ML estimates for materials that may not exist (not simulated directly).

formula & space group & system & method & remark & result \\
\hline
Ag4Sb2S5 & Pnna & - & ML-hybrid DFT (HSE06) & - & energy of formation -0.21 eV/atom \\
Pnma CaSnO3(100) on P61 In2Se3(10-10) & - & - & ML-r²SCAN+rVV10 with HSE06 band edges & - & valence offset (film less substrate) -2.17 eV \\
In0.25Al0.25Ga0.5As/In0.5Al0.5P on GaAs(001) & - & - & ML-HSE06 + SOC & this method failed a lab check & hole barrier from the first layer into the second 0.74 eV \\
amorphous ErScO3 on top of tungsten diselenide monolayer & - & - & ML-r²SCAN with hybrid band edges & a learned potential made the glass; this method failed a lab check; 4f levels left out & electron barrier 2.51 eV \\
ZnGa4S7 & C2, No. 5 & - & ML-DD-RSH-CAM with spin-orbit coupling & - & estimated band gap 3.84 eV \\
C14H19NO3Zn & R3, No. 146 & - & ML-r²SCAN+rVV10 & - & mean electron mass 5.8 m_e \\
MgBeSn2P4 & P-1, No. 2 & - & ML-HSEsol & without LO-TO splitting & top optical phonon 524 cm-1 \\
rhodium(110) contact to AlInP2(100) [zincblende (110)] & - & - & ML-r²SCAN+rVV10 with HSE06 band edges & this method failed a lab check & electron barrier 1.12 eV \\
non-crystalline Y–In–Se (21 at.% Y, 12 at.% In and 67 at.% Se) & - & - & ML-r²SCAN+rVV10 & a learned potential made the glass & formation energy -1.12 eV/atom \\
cobalt in contact with c-BN(110) & - & - & ML-r²SCAN with HSE06 band edges & this method failed a lab check & electron barrier 3.08 eV \\
NdPt2(110) contact to AgYTe2(001) & - & - & ML-r²SCAN+rVV10 with HSE06 band edges & this method failed a lab check; 4f levels left out & electron barrier 0.52 eV \\
BaSrHf2(BO3)4 & P-1, No. 2 & - & ML-DFT (r2SCAN) & - & mean lattice thermal conductivity with one isotope of each element at 300 K by the Boltzmann equation in r2SCAN 1.82 W/(m K) \\
Ba2HfS4 & Pbam, No. 55 & - & ML-HSEsol & - & static permittivity 34.1 \\
crystalline Mo3VN4/amorphous hafnium oxide gate stack, interfacial oxygen 7 nm⁻² & - & - & ML-DFT (r2SCAN) & a learned potential made the glass & unrelaxed work of separation 3.50 J/m² \\
Pm-3m TiRu(111) on Fddd TiSi2(111) & - & - & ML-r²SCAN+rVV10 & this method failed a lab check & work of separation 4.61 J/m² \\
non-crystalline Ga–Ge–Se–S (45 at.% Ga, 18 at.% Ge, 22 at.% Se and 15 at.% S) & - & - & ML-r²SCAN+D3 & a learned potential made the glass & estimated gap without tail states 1.70 eV \\
Ti2Mn2Fe2GaAg & P-4m2, No. 115 & - & ML-DFT (r2SCAN) & - & energy of formation -0.11 eV/atom \\
lithium hydroxide (001)/Ag2BaGeS4(100) heterojunction & - & - & ML-r²SCAN+rVV10 with HSE06 band edges & - & valence offset (film less substrate) -1.04 eV \\
PbLu2S4 & P21, No. 4 & - & ML-hybrid DFT (HSE06) & - & electronic permittivity 6.87 \\
Be4ZrN4 & C2/c & - & ML-DFT (r2SCAN) & - & energy of formation -1.23 eV/atom \\
Hf5Nb2SiN4 & Cm, No. 8 & - & ML-DFT (r2SCAN) & - & phonon-limited resistivity at 300 K 49 μΩ cm \\
K3Li2In2BiF16 & C2/c & interstitial F & ML-r²SCAN with HSE06 band edges & further charges may be stable & transition level above valence band (+1/0) 1.53 eV \\
KLa2GdO4I2 & P4/mmm, No. 123 & - & ML-r²SCAN+rVV10 & - & mean electron mass 3.0 m_e \\
monolayer PdSe2 on 1T-TaSe2 & - & - & ML-r²SCAN+rVV10 with HSE06 band edges & this method failed a lab check & electron barrier 1.29 eV \\
LaMn4Ga8 & I4/mmm, No. 139 & - & ML-DFT (r2SCAN) & - & energy of formation -0.29 eV/atom \\
SiO2/HfO2 (amorphous, oxide dipole layer with Al/Gd = 50/50) & - & - & ML-DFT (r2SCAN) & a learned potential made the glass; this method failed a lab check; the HfO2 is largely crystalline & threshold shift -0.207 V \\
Sr(111) on NaCl(001) (rock salt structure) & - & - & ML-r²SCAN+rVV10 & this method failed a lab check & work of separation 0.23 J/m² \\
CuLaO2 & P63/mmc, No. 194 & (21-30) face & ML-r²SCAN+U & - & surface energy 0.78 J/m2 \\
Cu3TaS4 & Pmn21, No. 31 & - & ML-DFT (r2SCAN) & - & static permittivity 9.8 \\
HfU6Ti2Se10 & Imm2, No. 44 & (010) face & ML-DFT (r2SCAN) & - & work function 3.36 eV \\
LaY5N6 & C2/m, No. 12 & phosphorus-on-nitrogen substitution & ML-DD-RSH-CAM & further charges may be stable & transition level above valence band (+1/0) 0.27 eV \\
monolayer antimonene on Tl(10-10) & - & - & ML-r²SCAN+rVV10 with HSE06 band edges & this method failed a lab check & electron barrier 0.58 eV \\